{"formula": "La2AlN3", "sg": "C2/c", "case": "at 300 K", "xc": "ML-DFT (r2SCAN)", "isotopically pure κ_ph [W m⁻¹ K⁻¹]": 3.3}
{"formula": "Sr0.5Pb0.5Zr0.25Ti0.75O3/KNbO3 heterostructure, pseudomorphic on AgNbO3(001)", "xc": "an ML model of a dielectric-dependent hybrid + SOC", "remark": "this method failed a lab check", "conduction band lineup (KNbO3 measured from Sr0.5Pb0.5Zr0.25Ti0.75O3) [eV]": -0.70}
{"formula": "NbSi2/ZnO(10-10) Schottky contact", "xc": "ML-r2SCAN with HSE06 band edges", "remark": "this method failed a lab check", "n-type Schottky barrier [eV]": -0.13}
{"formula": "Er2Pt/AlGaSb2(110) Schottky contact", "xc": "ML-r2SCAN with HSE06 band edges", "remark": "this method failed a lab check; 4f levels left out", "n-type Schottky barrier [eV]": 0.29}
{"formula": "Ra3GdInO6", "sg": "R-3c", "case": "(0001) surface, from the bulk band edges", "xc": "ML-hybrid DFT (HSE06)", "ionization energy [eV]": 4.32}
{"formula": "SrCa2MoN4", "sg": "Pbca", "case": "(121)-oriented surface", "xc": "ML-DFT (r2SCAN)", "ionization energy [eV]": 3.10}
{"formula": "AlSn/amorphous HfO2 interface", "xc": "ML-DFT (r2SCAN)", "remark": "a learned potential made the glass; this method failed a lab check", "gate electrode EWF [eV]": 3.61}
{"formula": "Ru3Ag/amorphous ZrO2 interface", "xc": "ML-DFT (r2SCAN)", "remark": "a learned potential made the glass", "unrelaxed work of separation [J m⁻²]": 1.05}
{"formula": "ZrOSe", "sg": "P213", "case": "As on Se's site", "xc": "an ML model of the study of a defect (r2SCAN, against HSE06's band edges, with one trapped carrier's self-interaction removed)", "remark": "further charges may be stable", "defect formation energy for a midgap Fermi level, minimized over the allowed atomic chemical potentials [eV]": 0.90}
{"formula": "BaV3O8", "sg": "P-1", "xc": "ML-DFT (r2SCAN)", "average linear thermal expansion coefficient at 300 K [ppm/K]": 8.5}
{"formula": "rhodium diphosphide", "sg": "P21/c", "case": "point defect As(P)", "xc": "ML-r2SCAN with HSE06 band edges", "remark": "further charges may be stable", "(+1/0) defect level above the top of the valence band [eV]": 0.05}
{"formula": "germanium disulphide", "sg": "I-42d", "xc": "ML-r2SCAN+rVV10", "isotopically pure average lattice thermal conductivity at 300 K (r2SCAN, BTE) [W m⁻¹ K⁻¹]": 7.5}
{"formula": "Os3Ir/amorphous ZrO2 interface, with 4.5 O/nm² at the interface", "xc": "ML-DFT (r2SCAN)", "remark": "a learned potential made the glass; this method failed a lab check", "gate electrode EWF [eV]": 5.06}
{"formula": "SnPdF4", "sg": "I4/mcm", "xc": "ML-DFT (r2SCAN)", "static k value": 17.6}
{"formula": "TlYW2O8", "sg": "I-4", "xc": "ML-DFT (r2SCAN)", "compression modulus [GPa]": 85}
{"formula": "PbFCl-type BaHCl(001)/rhombohedral RbTmS2(0001) heterostructure, fit 3", "xc": "ML-r2SCAN+rVV10 with HSE06 band edges", "remark": "4f levels left out", "valence band lineup (BaHCl measured from RbTmS2) [eV]": -4.04}